Surrogate-model predictions

Q: What does estimated r²SCAN+rVV10 give for the orthorhombic Rb2S3 (010)/PbFCl-type CaHBr (001) interface?
A: The work of separation W_sep is 0.21 J/m2.

Task: estimate the estimated r²SCAN+rVV10 result for the orthorhombic YSi (010)/L10 NbIr (101) interface.
Answer: work of separation W_sep 2.58 J/m2

Task: estimate the estimated r²SCAN+rVV10 result for the rock-salt MgO (100)/marcasite-type OsSb2 (101) interface.
Answer: work of separation W_sep 0.64 J/m2

Task: estimate the estimated r²SCAN+rVV10 result for the AlB2-type ThNi2 (0001)/B2 HoMg (110) interface.
Answer: work of separation W_sep 3.23 J/m2

Q: What does estimated r²SCAN+rVV10 give for P4/mbm Nb3Si2(110) on Pm-3m LaMg(110)?
A: The work of separation W_sep is 3.21 J/m2.

Q: What does estimated r²SCAN+rVV10 give for Pm-3m PrCd(100) on I4/mcm CuAl2(211)?
A: The work of separation W_sep is 2.45 J/m2.

Q: What does estimated r²SCAN+rVV10 give for the cubic Ni3Ge (110)/γ′-Cu3Al (100) interface?
A: The work of separation W_sep is 3.91 J/m2.

Task: estimate the estimated r²SCAN+rVV10 result for the hexagonal Ru (0001)/tetragonal TaTe4 (100) interface.
Answer: work of separation W_sep 1.59 J/m2

Q: What does estimated r²SCAN+rVV10 give for P-4m2 HgCdTe2(100) [zincblende (110)] on R-3m CaCN2(01-12)?
A: The work of separation W_sep is 0.33 J/m2.

Task: estimate the estimated r²SCAN+rVV10 result for the perovskite Ti3AlC (111)/cementite-type Cr3C (010) interface.
Answer: work of separation W_sep 5.85 J/m2

Q: What does estimated r²SCAN+rVV10 give for the orthorhombic CaCl2 (100)/monoclinic NdSe2 (10-2) interface?
A: The work of separation W_sep is 0.69 J/m2.

Task: estimate the estimated r²SCAN+rVV10 result for the loellingite FeAs2 (101)/tetragonal SnO (001) interface.
Answer: work of separation W_sep 0.73 J/m2

Q: What does estimated r²SCAN+rVV10 give for the hexagonal HfB2 (11-20)/A15 Nb3Te (100) interface?
A: The work of separation W_sep is 4.7 J/m2.

Q: What does estimated r²SCAN+rVV10 give for the tetragonal Nb21S8 (100)/fcc Pb (100) interface?
A: The work of separation W_sep is 1.78 J/m2.

Q: What does estimated r²SCAN+rVV10 give for the cementite-type Cr3C (001)/orthorhombic BaBr2 (100) interface (remark: this method failed a lab check: work of separation)?
A: The work of separation W_sep is 1.04 J/m2.

Q: What does estimated r²SCAN+rVV10 give for the calcite-structured MgCO3 (10−14)/Ce (001) interface (remark: this method failed a lab check: a work of adhesion's change between two substrates)?
A: The work of separation W_sep is 0.64 J/m2.

Task: estimate the estimated r²SCAN+rVV10 result for the hexagonal WN (10-10)/orthorhombic NiGe (001) interface.
Answer: work of separation W_sep 1.3 J/m2

Q: What does estimated r²SCAN+rVV10 give for Fm-3m TaN(100) on Pm-3m VIr3(100)?
A: The work of separation W_sep is 4.53 J/m2.

Q: What does estimated r²SCAN+rVV10 give for Pnma Sb2Se3(100) on P-4m2 AlInAs2(001) [zincblende (100)]?
A: The work of separation W_sep is 0.29 J/m2.

Q: What does estimated r²SCAN+rVV10 give for P-31c Ti3O(0001) on P3121 GeO2(10-10) (remark: this method failed a lab check: work of separation)?
A: The work of separation W_sep is 4.62 J/m2.

Task: estimate the estimated r²SCAN+rVV10 result for P63/mmc WSe2(0001) on P-3m1 Ba3MgNb2O9(01-11).
Answer: work of separation W_sep 0.53 J/m2

Q: What does estimated r²SCAN+rVV10 give for Fm-3m Cu(100) on Pna21 ZnSiN2(010) (remark: this method failed a lab check: work of separation)?
A: The work of separation W_sep is 2 J/m2.

Q: What does estimated r²SCAN+rVV10 give for Pm-3m HfRu(110) on Pnma LaInO3(100) (remark: this method failed a lab check: work of separation)?
A: The work of separation W_sep is 3.29 J/m2.

Task: estimate the estimated r²SCAN+rVV10 result for the FeSi-structured CoSi (001)/Sr (111) interface (remark: this method has passed no lab check, and failed one on pairs that react).
Answer: work of separation W_sep 2.07 J/m2

Q: What does estimated r²SCAN+rVV10 give for the cubic LaZn (110)/zircon-type HfSiO4 (100) interface (remark: this method failed a lab check: work of separation)?
A: The work of separation W_sep is 1.3 J/m2.

Q: What does estimated r²SCAN+rVV10 give for the monoclinic Ir4Si5 (001)/cubic AlP (110) interface (remark: this method failed a lab check: work of separation)?
A: The work of separation W_sep is 1.57 J/m2.

Q: What does estimated r²SCAN+rVV10 give for Pnma Cr3C2(001) on Pnnm CuSe2(101)?
A: The work of separation W_sep is 3.27 J/m2.

Q: What does estimated r²SCAN+rVV10 give for I-42m Cu2CdSiTe4(001) on I-4 ZnAl2Te4(100)?
A: The work of separation W_sep is 0.31 J/m2.

Task: estimate the estimated r²SCAN+rVV10 result for the rhombohedral Y2C (10-14)/B20 PdGa (110) interface.
Answer: work of separation W_sep 2.48 J/m2

Task: estimate the estimated r²SCAN+rVV10 result for the tetragonal TiSb2 (112)/orthorhombic CrB (021) interface.
Answer: work of separation W_sep 3.9 J/m2

Task: estimate the estimated r²SCAN+rVV10 result for the tetragonal FePt (101)/paraelectric BaAl2O4 (10-10) interface (remark: this method failed a lab check: work of separation).
Answer: work of separation W_sep 1.33 J/m2

Task: estimate the estimated r²SCAN+rVV10 result for the cubic CaSe (100)/trirutile MgTa2O6 (100) interface.
Answer: work of separation W_sep 0.49 J/m2